Machine-learning estimates, not calculations

We ran estimated HSE06 hybrid DFT on the complex formed by substitutional Mg on the C site and interstitial Cr in 4H-SiC (remark: shallow levels aren't counted) and found that its E(+3/+2) - E_VBM is 0.13 eV. When interstitial H next to interstitial Mn in HfO2 in Pca21 is calculated with ML-estimated HSE06 hybrid DFT, the binding energy of the complex ((Hᵢ-Mnᵢ)[−4] formed from Hᵢ[−1] + Mnᵢ[−3], energy cost of separating the pair) is 0.2 eV.